Calculated results with some random noise added

Task: estimate the approximate HSE06 hybrid DFT result for Cu in an interstitial position adjacent to substitutional Zn in diamond cubic silicon.
Answer: acceptor ionization energy (0/−1) 0.08 eV

Q: What does approximate HSE06 hybrid DFT give for N on O's site next to Si on Hf's site in monoclinic HfO2 (P21/c)?
A: The (+2/−1) CTL above the VBM is 1.88 eV.

Q: What does approximate HSE06 hybrid DFT give for a vacant Al site adjacent to Y substituting for Al in alpha-alumina (#167) (remark: Y_Al–v_Al can rearrange into a lower defect)?
A: The acceptor ionization energy (0/−1) is 1.68 eV.